Machine-learning estimates, not calculations

Q: What does surrogate r²SCAN+rVV10 give for a TiGe2(111)/WC(10-10) stack?
A: The work of separation is 2.74 J/m².

Q: What does surrogate r²SCAN+rVV10 give for a Ra(110)/LaCuOSe(102) stack (remark: this method failed a lab check: work of separation)?
A: The work of separation is 0.84 J/m².

Q: What does surrogate r²SCAN+rVV10 give for a TbVO4(100)/tetragonal ZrO2(101) stack?
A: The work of separation is 1.38 J/m².

Q: What does surrogate r²SCAN+rVV10 give for I4/mmm MoSi2(001) on I41md NbAs(001)?
A: The work of separation is 4.34 J/m².

Q: What does surrogate r²SCAN+rVV10 give for a LaYO3(100)/Bi2Al4O9(100) stack?
A: The work of separation is 0.47 J/m².

Q: What does surrogate r²SCAN+rVV10 give for an YSi(001)/Zr(10-10) stack?
A: The work of separation is 2.88 J/m².

Q: What does surrogate r²SCAN+rVV10 give for a MgB2(10-11)/Ta2Ni(110) stack?
A: The work of separation is 4.68 J/m².

Task: estimate the surrogate r²SCAN+rVV10 result for a NaF(100)/NdSF(001) stack.
Answer: work of separation 0.35 J/m²